Surrogate-model predictions for known or invented materials:

With ML-DFT (r2SCAN), we obtain for the (10-14) facet of Bi$_2$MgRuO$_6$ (space group R-3, #148) (from the bulk band edges) an ionization potential of 4.85 eV.
With ML-hybrid DFT (HSE06), we obtain for the (100) facet of ordered Sc$_{0.75}$Al$_{0.25}$N (space group Cmc2$_1$, #36) (from the bulk band edges) an ionization potential of 4.31 eV.
With ML-hybrid DFT (HSE06), we obtain for the (001) facet of SrMgCd$_3$TeSe$_4$ (space group P-1, #2) (from the bulk band edges) an ionization potential of 5.82 eV.
Calculations on the (001) facet of CaBeSi$_2$S$_6$ (space group I4/mcm, #140) (from the bulk band edges) with ML-hybrid DFT (HSE06) yield an ionization potential of 6.84 eV.
Calculations on the (11-20) surface of Tl3Mg2USe6 (space group P63mc, #186) (from the bulk band edges) with ML-DFT (r2SCAN) yield an ionization potential of 5.02 eV.
With ML-DFT (r2SCAN), we obtain for the (0001) facet of ZnGaPS (space group R3m, #160) (from the bulk band edges) an ionization potential of 5.42 eV.
With ML-hybrid DFT (HSE06), we obtain for the (10-17) facet of Cu$_2$Mg$_3$S$_4$ (space group R-3m, #166) (from the bulk band edges) an ionization potential of 5.20 eV.
Calculations on the (100) facet of Gd$_2$Mg$_2$O$_5$ (space group P2$_1$/m, #11) (from the bulk band edges) with ML-hybrid DFT (HSE06) yield an ionization potential of 6.06 eV.
Calculations on the (10-13) facet of SnGa$_4$Se$_7$ (space group P-3m1, #164) (from the bulk band edges) with ML-hybrid DFT (HSE06) yield an ionization potential of 5.64 eV.
With ML-DFT (r2SCAN), we obtain for the (1-11) facet of CaTaNbO$_6$ (space group P-1, #2) (from the bulk band edges) an ionization potential of 7.81 eV.
Calculations on the (130) facet of CaTlO(VO$_4$) (space group Cmcm, #63) (from the bulk band edges) with ML-DFT (r2SCAN) yield an ionization potential of 6.93 eV.
With ML-hybrid DFT (HSE06), we obtain for the (40-1) facet of AlNF$_2$ (space group C2/m, #12) (from the bulk band edges) an ionization potential of 8.71 eV.